Estimated by a model fitted to DFT

ML-predicted HSE06 gives the Al_Si-N_i pair in 4H-SiC [P63mc] a reaction energy gain for Al_Si(-1) + N_i(0) → Al_Si–N_i(-1) of 0.29 eV.
estimated HSE06 gives a single Cu interstitial paired with one Sn atom in place of a host O atom at nearest-neighbour distance in α-SnO [P4/nmm] a binding energy for E_F pinned at mid-gap of 0.3 eV.
ML-predicted HSE06 predicts that the nearest-neighbour configuration of the Ga monovacancy and an extra N atom between lattice sites in wurtzite GaN has an energy lowering upon pairing, v_Ga(+1) + N_i(+1) → v_Ga–N_i(+2) of 3.9 eV.
ML-estimated HSE06 gives an interstitial Cu atom and a single F atom replacing O on neighbouring sites in m-HfO2 a neutral complex dissociation energy of 1.45 eV.
surrogate r2SCAN gives interstitial Co atoms [+3] in θ-Al2O3 a migration barrier of 1.47 eV.
estimated r2SCAN predicts that Sn migration by the vacancy mechanism in ZrO2 [P42/nmc] (tetragonal, on Zr's site, paired with a vacancy of Zr, charge -4) has a rate-limiting migration barrier of 2.94 eV.
ML-r2SCAN predicts that Co in interstitial configuration in the +3 charge state in Si2N2O [Cmc21] (orthorhombic) has a long-range migration barrier of 0.68 eV.
ML-predicted HSE06 predicts that an extra Cr atom between lattice sites next to the Sc-on-Mg substitution in rock-salt MgO has a binding energy (positive if they attract) (Sc_Mg(+1) + Cr_i(0) → Sc_Mg–Cr_i(+1)) of 0.42 eV.